Estimated by a model fitted to DFT

We ran estimated r2SCAN+rVV10 on P-6m2 LiPd(10-11) on C2/m NbSb2(001) and found that its work of separation is 2.2 J/m². We ran estimated r2SCAN+rVV10 on a film of Al (111) (Fm-3m) on ZrSi2 (001) (Cmcm) and found that its work of separation is 2.1 J/m². When a film of MgAg (110) (Pm-3m) on Sr2Ge (100) (Pnma) is calculated with estimated r2SCAN+rVV10 (remark: this method failed a lab check: work of separation), the work of separation is 1 J/m². When CuZn (110) deposited on VB (111) is calculated with estimated r2SCAN+rVV10 (remark: this method has passed no lab check, and failed one on pairs that react), the work of separation is 3.4 J/m².